Machine-learning estimates, not calculations

ML-predicted HSE06 run on Si [Fd-3m], In_Si + V_Si complex carrying total charge -2, diamond-cubic finished: kinetic barrier to long-range diffusion = 2.08 eV